Estimates, from a fitted model

# ML-estimated direct energy gap [electron volts]
Al2BaS4 = 4.7
Bi2Cl9Rb3 = 3.8
CaSiSb2 = 1.2
CsGeSe3Tm = 2.2
SnS0.07Se0.93 = 1.0
Cd3Te2Cl2 = 3.0
AgInSiTe4 = 1.5
Fe1.99Ca0.75Al0.1O4 [Fd-3m] = 2.2